Surrogate-model predictions

Within surrogate r2SCAN+rVV10, an orthorhombic Ti9Se2(010)/tetragonal Pt2Si(112) junction is found to have an ideal work of separation (W_sep) of 2.56 J m-2.

Within surrogate r2SCAN+rVV10, a face-centered cubic Rh(111)/rhombohedral AgScO2(01-12) junction (remark: this method failed a lab check: work of separation) is found to have an ideal work of separation (W_sep) of 1.63 J m-2.

a hexagonal TaB2(10-12)/cubic HfN(100) junction was studied in surrogate r2SCAN+rVV10, where its ideal work of separation (W_sep) equals 4.01 J m-2.

Within surrogate r2SCAN+rVV10, Pm-3m RbAu(110) on I-42d CdSnP2(100) is found to have an ideal work of separation (W_sep) of 0.93 J m-2.

Sr(111) on C-ended Ti3AlC(001) (antiperovskite structure) was studied in surrogate r2SCAN+rVV10 (remark: this method has passed no lab check, and failed one on pairs that react), where its separation work equals 1.44 J m-2.

a rhombohedral Cs2O(0001)/orthorhombic Na2PtO2(011) junction was studied in surrogate r2SCAN+rVV10, where its ideal work of separation (W_sep) equals 0.21 J m-2.

Within surrogate r2SCAN+rVV10, a face-centered cubic Pb(111)/trigonal MgCl2(0001) junction (remark: this method failed a lab check: work of separation) is found to have an ideal work of separation (W_sep) of 0.23 J m-2.

P6/mmm MgB2(10-10) on P4/mmm MnPt(110) was studied in surrogate r2SCAN+rVV10, where its ideal work of separation (W_sep) equals 3.66 J m-2.

Within surrogate r2SCAN+rVV10, a tetragonal NbRu(111)/tetragonal PbTiO3(100) junction (remark: this method failed a lab check: work of separation) is found to have an ideal work of separation (W_sep) of 2.88 J m-2.

an α-CaF2(111)/rhombohedral Bi2Te3(0001) junction was studied in surrogate r2SCAN+rVV10, where its ideal work of separation (W_sep) equals 0.2 J m-2.

Within surrogate r2SCAN+rVV10, a polar orthorhombic ZrO2(100)/rhombohedral InF3(10-14) junction is found to have an ideal work of separation (W_sep) of 1.91 J m-2.

Within surrogate r2SCAN+rVV10, the Pb(111)/TiAl-terminated Ti3AlC(111) (antiperovskite structure) interface (remark: this method has passed no lab check, and failed one on pairs that react) is found to have a separation work of 2.15 J m-2.

a cubic NaF(100)/cubic PbSe(100) junction was studied in surrogate r2SCAN+rVV10, where its ideal work of separation (W_sep) equals 0.37 J m-2.

Within surrogate r2SCAN+rVV10, a trigonal Sc2C(10-10)/orthorhombic BaPdS2(010) junction (remark: this method failed a lab check: work of separation) is found to have an ideal work of separation (W_sep) of 2.01 J m-2.

Within surrogate r2SCAN+rVV10, C2/m Hf2Te(100) on P63/mmc Re(10-11) is found to have an ideal work of separation (W_sep) of 3.31 J m-2.

Within surrogate r2SCAN+rVV10, the Ir(001)/O-terminated PtCoO2(0001) (delafossite structure) interface (remark: this method has passed no lab check, and failed one on pairs that react) is found to have a separation work of 2.85 J m-2.